Surrogate-model predictions

CsAu (110)/Rb2SnCl6 (110) junction by surrogate r2SCAN+rVV10 => work of separation per unit area 0.3 J/m2
RhTe (10-10)/InP (100) junction by surrogate r2SCAN+rVV10 (remark: this method failed a lab check: work of separation) => work of separation per unit area 1.7 J/m2
LaZn5 (10-10)/MoP (10-11) junction by surrogate r2SCAN+rVV10 => work of separation per unit area 3.2 J/m2
Pmmn Cu3Al(001) on Pm-3n Mo3Si(110) by surrogate r2SCAN+rVV10 => work of separation per unit area 4.1 J/m2
RuSe2 (100)/CdSnP2 (100) junction by surrogate r2SCAN+rVV10 => work of separation per unit area 1.2 J/m2
ZrSi2 (001)/LaMg2 (110) junction by surrogate r2SCAN+rVV10 => work of separation per unit area 2.2 J/m2
Ru4Si3 (001)/ScAuSn (100) junction by surrogate r2SCAN+rVV10 (remark: this method failed a lab check: work of separation) => work of separation per unit area 2.6 J/m2
Nb2Se3 (10-1)/ZnSe (110) junction by surrogate r2SCAN+rVV10 (remark: this method failed a lab check: work of separation) => work of separation per unit area 0.3 J/m2